amorphous Hf$_{0.61}$Lu$_{0.16}$Si$_{0.12}$Ba$_{0.11}$O$_{1.81}$ | ML-r2SCAN with HSE06's shift (remark: a learned potential made the glass; this method failed a lab check) | predicted Tauc-plot optical bandgap: 5.61 eV
amorphous Si$_{0.88}$Ge$_{0.07}$Al$_{0.05}$O$_{1.975}$ | ML-r2SCAN with HSE06's shift (remark: a learned potential made the glass; this method failed a lab check) | predicted Tauc-plot optical bandgap: 6.53 eV
amorphous Si48K38P14 oxide | ML-r2SCAN with HSE06's shift (remark: a learned potential made the glass; this method failed a lab check) | predicted Tauc-plot optical bandgap: 6.30 eV
amorphous As$_{12}$Ge$_{28}$S$_{9}$Se$_{51}$ | ML-r2SCAN with HSE06's shift (remark: a learned potential made the glass; this method failed a lab check) | predicted Tauc-plot optical bandgap: 1.53 eV
amorphous As47In9Sr44 | ML-r2SCAN with HSE06's shift (remark: a learned potential made the glass; this method failed a lab check) | predicted Tauc-plot optical bandgap: 1.69 eV
amorphous Zr$_{0.56}$Nb$_{0.27}$W$_{0.17}$O$_{2.305}$ | ML-r2SCAN with HSE06's shift (remark: a learned potential made the glass; this method failed a lab check) | predicted Tauc-plot optical bandgap: 4.17 eV
amorphous Ti$_{0.33}$Ga$_{0.26}$Si$_{0.22}$Ge$_{0.19}$O$_{1.87}$ | ML-r2SCAN with HSE06's shift (remark: a learned potential made the glass; this method failed a lab check) | predicted Tauc-plot optical bandgap: 4.50 eV
amorphous Sr61Ti30Ta9 oxide | ML-r2SCAN with HSE06's shift (remark: a learned potential made the glass; this method failed a lab check) | predicted Tauc-plot optical bandgap: 4.77 eV
amorphous SiBaAlBO$_{x}$N$_{y}$ (Si:Ba:Al:B = 84:6:5:5, O:N = 48:52) | ML-r2SCAN with HSE06's shift (remark: a learned potential made the glass; this method failed a lab check) | predicted Tauc-plot optical bandgap: 4.97 eV
amorphous Na49Si41Co10 oxide | ML-r2SCAN with HSE06's shift (remark: a learned potential made the glass; this method failed a lab check) | predicted Tauc-plot optical bandgap: 4.74 eV
amorphous Ba$_{5}$Ge$_{32}$Se$_{63}$ | ML-r2SCAN with HSE06's shift (remark: a learned potential made the glass; this method failed a lab check) | predicted Tauc-plot optical bandgap: 1.57 eV
amorphous As$_{33}$Si$_{52}$Te$_{15}$ | ML-r2SCAN with HSE06's shift (remark: a learned potential made the glass; this method failed a lab check) | predicted Tauc-plot optical bandgap: 1.05 eV
amorphous SiCaGeO$_{x}$N$_{y}$ (Si:Ca:Ge = 71:16:13, O:N = 60:40) | ML-r2SCAN with HSE06's shift (remark: a learned potential made the glass; this method failed a lab check) | predicted Tauc-plot optical bandgap: 4.81 eV
amorphous SiCaO$_{x}$N$_{y}$ (Si:Ca = 73:27, O:N = 76:24) | ML-r2SCAN with HSE06's shift (remark: a learned potential made the glass; this method failed a lab check) | predicted Tauc-plot optical bandgap: 5.60 eV
amorphous La$_{0.75}$Ta$_{0.19}$Ge$_{0.06}$O$_{1.72}$ | ML-r2SCAN with HSE06's shift (remark: a learned potential made the glass; this method failed a lab check) | predicted Tauc-plot optical bandgap: 5.10 eV
amorphous AlLaSiO$_{x}$N$_{y}$ (Al:La:Si = 55:30:15, O:N = 84:16) | ML-r2SCAN with HSE06's shift (remark: a learned potential made the glass; this method failed a lab check) | predicted Tauc-plot optical bandgap: 4.89 eV